Surrogate-model predictions

Within ML-estimated r²SCAN, tungsten hopping between interstitial positions in β-Ga₂O₃ (q = +4) is found to have a migration barrier of 1.5 eV. Within ML-estimated r²SCAN, ruthenium hopping between interstitial positions in diamond-cubic Si (q = +2) is found to have a migration barrier of 1.24 eV.